bilayer ZrBr by ML-r²SCAN+rVV10 (remark: this method failed a lab check) => W_sep 0.277 J/m2